Estimates for ideal, clean interfaces

1. Cmcm Nb2B3(010) on Fm-3m TaC(100): ML-r2SCAN+rVV10 work of separation 5.13 J/m²
2. Al(001) on top of ScB$_{2}$(10$\bar{1}$1) (aluminium diboride type): ML-r2SCAN+rVV10 (remark: this method has passed no lab check, and failed one on pairs that react) work of separation 2.52 J/m²